Estimates, from a fitted model

Columns: ML-estimated thermal conductivity [W/(m K)]; ML-estimated polycrystalline bulk modulus [GPa]
Ga3 Hg1 N3 Se4 is 2.56 61
BiMo3S4 is 2.59 71
Mg8SiSn3 (Fm-3m) is 3.73 45
Cl5 Dy1 La1 Na1 S1 is 0.80 38
Ag1 Dy1 Se2 is 0.87 56
Ba1 Se3 Zr1 is 0.79 61
Sr8MnGe2Sn3 is 0.81 37
Sb2 Sr2 Yb1 is 1.37 40